Estimated by a model fitted to DFT

Within estimated r²SCAN+rVV10, a Cu₂CdSiSe₄(010) [Pmn2₁]/CaO₂(001) [I4/mmm] stack is found to have a work of separation of 0.32 J/m². Within estimated r²SCAN+rVV10, a Mo₃Si(110) [Pm-3n]/Sr₃GeO(100) [Pnma] stack (remark: this method failed a lab check: work of separation) is found to have a work of separation of 2.23 J/m². an Al(110) [Fm-3m]/ZnGeAs₂(110) [I-42d] stack was studied in estimated r²SCAN+rVV10 (remark: this method failed a lab check: work of separation), where its work of separation equals 1.24 J/m². a ZrTe₅(010) [Cmcm]/Co₂MnSi(111) [Fm-3m] stack was studied in estimated r²SCAN+rVV10, where its work of separation equals 1.84 J/m². Within estimated r²SCAN+rVV10, a CuGaS₂(110) [I-42d]/CuNbO₃(110) [C2/m] stack is found to have a work of separation of 0.72 J/m². Within estimated r²SCAN+rVV10, a TiRe(111) [Pm-3m]/Pd₃Sn(111) [Pm-3m] stack is found to have a work of separation of 3.74 J/m². an Au(110) [Fm-3m]/CuAl(11-2) [C2/m] stack was studied in estimated r²SCAN+rVV10, where its work of separation equals 2.87 J/m². R-3m KErTe2(10-14) on P63/mmc BN(0001) was studied in estimated r²SCAN+rVV10, where its work of separation equals 0.28 J/m².